Machine-learning estimates, not calculations

At the ML-estimated r2SCAN+rVV10 level, Ru(10-10)/YB12(100) shows a work per unit area to separate the interface into two free surfaces of 4.9 J/m2.
According to ML-estimated r2SCAN+rVV10, Nb6C5(110)/Cs2Se3(110) (remark: this method failed a lab check: work of separation) has a work per unit area to separate the interface into two free surfaces of 2.3 J/m2.
At the ML-estimated r2SCAN+rVV10 level, Na3As(10-10)/Na2O(111) shows a work per unit area to separate the interface into two free surfaces of 0.4 J/m2.
According to ML-estimated r2SCAN+rVV10, Co2FeAl(100)/ZnSiAs2(100) (remark: this method failed a lab check: work of separation) has a work per unit area to separate the interface into two free surfaces of 2.7 J/m2.
At the ML-estimated r2SCAN+rVV10 level, Ta2O5(100)/ferroelectric orthorhombic HfO2(110) shows a work per unit area to separate the interface into two free surfaces of 2 J/m2.
At the ML-estimated r2SCAN+rVV10 level, Im-3m V(100) on Pm-3m Cu3Au(100) shows a work per unit area to separate the interface into two free surfaces of 3.5 J/m2.
According to ML-estimated r2SCAN+rVV10, YZn(110)/Nb5N6(0001) has a work per unit area to separate the interface into two free surfaces of 2.4 J/m2.
According to ML-estimated r2SCAN+rVV10, LiPb(11-20)/Rh(111) has a work per unit area to separate the interface into two free surfaces of 2.6 J/m2.
According to ML-estimated r2SCAN+rVV10, CaMoO4(001)/Cs2SnCl6(100) has a work per unit area to separate the interface into two free surfaces of 0.2 J/m2.
According to ML-estimated r2SCAN+rVV10, MoSi2(101)/RbCl(100) (remark: this method failed a lab check: work of separation) has a work per unit area to separate the interface into two free surfaces of 0.4 J/m2.
At the ML-estimated r2SCAN+rVV10 level, V(110) on ZrSi(210) (FeB structure) (remark: this method has passed no lab check, and failed one on pairs that react) shows a reversible work per unit area to separate the interface into two free surfaces of 3.8 J/m2.
At the ML-estimated r2SCAN+rVV10 level, Sr3Sn2O7(100)/monoclinic Ga2O3(100) shows a work per unit area to separate the interface into two free surfaces of 0.9 J/m2.
According to ML-estimated r2SCAN+rVV10, P63/mmc Ti(10-11) on Pnma TiB(101) has a work per unit area to separate the interface into two free surfaces of 5.5 J/m2.
According to ML-estimated r2SCAN+rVV10, TaGe2(10-10)/GaSb(110) (remark: this method failed a lab check: work of separation) has a work per unit area to separate the interface into two free surfaces of 1.5 J/m2.
According to ML-estimated r2SCAN+rVV10, Mo5Ge3(101)/InBO3(10-11) (remark: this method failed a lab check: work of separation) has a work per unit area to separate the interface into two free surfaces of 2 J/m2.
At the ML-estimated r2SCAN+rVV10 level, BaMoO3(100)/CaUO4(01-12) (remark: this method failed a lab check: work of separation) shows a work per unit area to separate the interface into two free surfaces of 1.7 J/m2.
According to ML-estimated r2SCAN+rVV10, Cmce CoGe2(111) on I4/mcm CuAl2(101) has a work per unit area to separate the interface into two free surfaces of 2.2 J/m2.
At the ML-estimated r2SCAN+rVV10 level, a Cd(0001) coating on LaAlO3(10−14) (remark: this method failed a lab check: a work of adhesion's change between two substrates) shows a reversible work per unit area to separate the interface into two free surfaces of 0.6 J/m2.
According to ML-estimated r2SCAN+rVV10, W2B(211)/Ca(100) has a work per unit area to separate the interface into two free surfaces of 2.7 J/m2.
According to ML-estimated r2SCAN+rVV10, Pm-3m ThRh3(100) on F-43m TiCoSb(110) (remark: this method failed a lab check: work of separation) has a work per unit area to separate the interface into two free surfaces of 4.1 J/m2.
According to ML-estimated r2SCAN+rVV10, Sb2Te(0001)/hexagonal Si3N4(10-10) (remark: this method failed a lab check: work of separation) has a work per unit area to separate the interface into two free surfaces of 1.1 J/m2.
At the ML-estimated r2SCAN+rVV10 level, MgTa2O6(100)/TiO2(100) [P42/mnm] shows a work per unit area to separate the interface into two free surfaces of 2.7 J/m2.
At the ML-estimated r2SCAN+rVV10 level, Hf3AlN(010)/HfSiO4(101) (remark: this method failed a lab check: work of separation) shows a work per unit area to separate the interface into two free surfaces of 2.1 J/m2.
According to ML-estimated r2SCAN+rVV10, Pm-3m HoRh(110) on Pm-3n V3Sb(110) has a work per unit area to separate the interface into two free surfaces of 4 J/m2.
At the ML-estimated r2SCAN+rVV10 level, Mo(100)/ZnPtF6(12-32) (remark: this method failed a lab check: work of separation) shows a work per unit area to separate the interface into two free surfaces of 3.9 J/m2.
According to ML-estimated r2SCAN+rVV10, TiSi2(010) [Fddd]/SrNbO3(010) has a work per unit area to separate the interface into two free surfaces of 1.9 J/m2.
At the ML-estimated r2SCAN+rVV10 level, P-6m2 LiPd(0001) on Pnnm Zr2Se(010) shows a work per unit area to separate the interface into two free surfaces of 3 J/m2.
At the ML-estimated r2SCAN+rVV10 level, CoSn(10-10)/Co2MnSi(111) shows a work per unit area to separate the interface into two free surfaces of 3.9 J/m2.
At the ML-estimated r2SCAN+rVV10 level, P6/mmm YSi2(11-20) on Fm-3m Pt(111) shows a work per unit area to separate the interface into two free surfaces of 3.9 J/m2.
At the ML-estimated r2SCAN+rVV10 level, Cmcm TaB(010) on Pnma TiB(101) shows a work per unit area to separate the interface into two free surfaces of 5 J/m2.
According to ML-estimated r2SCAN+rVV10, Pm-3m HoTl(100) on Pa-3 PdAs2(100) has a work per unit area to separate the interface into two free surfaces of 2.9 J/m2.
At the ML-estimated r2SCAN+rVV10 level, Immm V3B4(110) on R-3m Bi2Te3(0001) (remark: this method failed a lab check: work of separation) shows a work per unit area to separate the interface into two free surfaces of 1.2 J/m2.